# Predictions of a model fitted to DFT

- yttrium copper selenide (Y₈CuSe₇) (Fm-3m): ML-HSE06 predicted band gap 0.00 eV
- strontium scandium cobalt hydride (Sr₃ScCoH₉) (C2/c): ML-HSE06 predicted band gap 1.50 eV
- barium cobalt ruthenium oxide (BaCoRuO₆) (P312): ML-HSE06 predicted band gap 1.24 eV
- strontium mercury telluride (SrHgTe₂) (I-42d): ML-GW (G₀W₀@r2SCAN) predicted band gap 1.78 eV
- CsRbTlAlS₄ (C2/c): ML-G0W0 with spin-orbit coupling predicted band gap 3.39 eV
- ordered In₀.₂Al₀.₈P (Cm): ML-HSE06 predicted band gap 2.33 eV
- Be₁₈Zn₁₇(Zn₂) intermetallic (P-3m1): ML-HSE06 predicted band gap 0.00 eV
- Ca12Al2Sn3S18 (Fmm2): ML-DD-r2SCANH with spin-orbit coupling predicted band gap 2.14 eV
- Zn₃Ge₃N₅ (P3m1): ML-HSE06 predicted band gap 0.25 eV
- rubidium sodium tin iodide (RbNaSn₂I₆) (I222): ML-HSE06 predicted band gap 1.77 eV
- cesium rubidium telluride (CsRbTe) (P4/nmm): ML-HSE06 predicted band gap 2.73 eV
- SrAs₂O₄ (C2/m): ML-HSE06 predicted band gap 4.82 eV
- MgBi3SnP5 (P1): ML-HSE06 predicted band gap 0.67 eV
- LaNiO₂(AsO₄) (P-3m1): ML-HSE06 predicted band gap 2.97 eV
- Cs2GeMo2P6Pd (P3m1): ML-HSE06 predicted band gap 0.15 eV
- Al₂Ge₂S₇ (Imm2): ML-HSE06 predicted band gap 2.46 eV
- LiYPoS (Pmn21): ML-HSE06 predicted band gap 1.73 eV
- LiGe3P3 (Pmc21): ML-HSE06 predicted band gap 1.53 eV
- Ba9SrLa2Ru4O21 (P-3m1): ML-HSE06 predicted band gap 1.26 eV
- SrMg₇Be₈Cd₁₆Se₃₂ (P-42m): ML-HSEsol predicted band gap 2.44 eV
- aluminum rhodium selenide (AlRhSe₃) (Pnma): ML-HSE06 with spin-orbit coupling predicted band gap 1.94 eV
- nickel palladium rhodium sulfide (NiPdRhS₄) (Imma): ML-HSE06 predicted band gap 0.00 eV
- AuO2Cl2 (P-1): ML-HSE06 predicted band gap 1.63 eV
- Cu₂IrRu₈PtO₂₁ (Cm): ML-HSE06 predicted band gap 0.15 eV